Rough figures, taken from calculations and perturbed at random.

The short answer is that the approximate r²SCAN+rVV10 with HSE06 band edges E_c(top layer) - E_c(bottom layer) for WSSe on MoTe2 is 0.5 eV.
The approximate r²SCAN+rVV10 with HSE06 band edges prediction for the E_c(top layer) - E_c(bottom layer) of a vertical ZnPS3/PtSSe heterostructure of monolayers is 0.59 eV.
At the approximate r²SCAN+rVV10 with HSE06 band edges level, the E_c(top layer) - E_c(bottom layer) for a vertical InSe/BiOBr heterostructure of monolayers is 0.62 eV.
For a vertical In2Se3-tet/PbI2 heterostructure of monolayers, the E_c(top layer) - E_c(bottom layer) at the approximate r²SCAN+rVV10 with HSE06 band edges level of theory is about 0.26 eV.
Modelling a vertical BiOI/Mo0.5W0.5Se2 heterostructure of monolayers with approximate r²SCAN+rVV10 with HSE06 band edges, one finds that the E_c(top layer) - E_c(bottom layer) is -1.2 eV.
If you need the E_c(top layer) - E_c(bottom layer) for a vertical In2Se3-tet/HfSe3 heterostructure of monolayers, approximate r²SCAN+rVV10 with HSE06 band edges gives about 0.76 eV.
The approximate r²SCAN+rVV10 with HSE06 band edges result for the E_c(top layer) - E_c(bottom layer) of MgAl2S4 on ZrS3 is about 1.47 eV.
Approximate r²SCAN+rVV10 with HSE06 band edges puts the E_c(top layer) - E_c(bottom layer) for PtSTe on PtSe2 at about -0.2 eV.
